Neither calculated nor measured, every value below is a machine-learned model's estimate of what the named method would find. Some random noise has been added.

ML-predicted r2SCAN meta-GGA interfacial dopant segregation energy for a single Al atom replacing Ge at the Ge(111) face beneath a layer of PdSi (remark: an idealized interface): -1.0 eV.
With exchange and correlation described by ML-predicted r2SCAN meta-GGA, the bulk-to-interface transfer energy (dopant energy at the best interface site minus that in the semiconductor) for interstitial Hf where PtGe2 meets Si(100) (remark: an idealized interface) is -2.5 eV.
Turning to Ta on Ga's site next to interstitial Sc in zinc-blende GaSb (F-43m), the ML-predicted HSE06 hybrid DFT binding energy (positive if they attract) (between neutral defects) amounts to 1.3 eV.
The ML-predicted HSE06 hybrid DFT number for the binding energy (positive if they attract) (between neutral defects) of a lanthanum dopant on a silicon site complexed with a cobalt dopant on a germanium site (La_{Si}–Co_{Ge}) in zinc-blende SiGe (an ordered alloy) is 2.0 eV.
For the relaxed adhesion energy (work per area to split the interface, minimized over which surface keeps the impurity) of Pd(111)/HfO2(210) (polar orthorhombic hafnia type) with an amount of Si equivalent to 0.88 ML between film and substrate (remark: not checked against measurements), ML-predicted r2SCAN meta-GGA yields 0.9 J m-2.
